Q: What does ML-r²SCAN give for CaPt3Si2 (P6_422, no. 181)?
A: The predicted band gap Eg is 0.00 eV.

Q: What does ML-r2SCAN+rVV10 give for a (10-14)-oriented AgAl6Li surface (R-3m, no. 166)?
A: The specific surface energy is 0.95 J/m2.